Surrogate-model predictions

Within estimated DFT (r2SCAN), diffusion of O-site P via O vacancies in gallium sesquioxide (Ga₂O₃) (space group C2/m) (β-phase, charge state +1) is found to have a migration barrier of 2.39 eV.
Within surrogate hybrid DFT (HSE06), the Si_Al-As_Al complex in theta-aluminum(III) oxide (remark: shallow levels aren't counted) is found to have a transition level ε(1+/1-) measured from the VBM of 5.23 eV.
The Naᵢ-Pd_Ge complex in germanium (Ge) was studied in estimated hybrid DFT (HSE06) (remark: shallow levels aren't counted), where its acceptor ionization energy (0/1-) equals 0.4 eV.
Within ML-estimated DFT (r2SCAN), Ba migration by the vacancy mechanism in GaN (space group P63mc) (wurtzite, on Ga's site, paired with a vacancy of Ga, charge -4) is found to have a migration barrier of 2.68 eV.
The Hf_Mg-Al_Mg complex in magnesium monoxide (MgO) was studied in ML-estimated hybrid DFT (HSE06), where its E_bind for Al_Mg (q = +1) + Hf_Mg (q = 0) + e⁻ → (Al_Mg-Hf_Mg) (q = 0) (> 0 is attractive) equals 0.39 eV.
The P_C-Au_C complex in cubic diamond (carbon) was studied in estimated hybrid DFT (HSE06) (remark: shallow levels aren't counted), where its donor ionization energy (1+/0) equals 4.68 eV.
Crᵢ migration in hafnium(IV) oxide (HfO₂) (space group Pca2₁) (polar orthorhombic, charge state +6) was studied in surrogate DFT (r2SCAN), where its migration barrier equals 2.4 eV.
Diffusion of Ca-site Ge via Ca vacancies in calcium difluoride (CaF₂) (space group Fm-3m) (fluorite-type, charge state -2) was studied in ML-estimated DFT (r2SCAN), where its migration barrier equals 1.7 eV.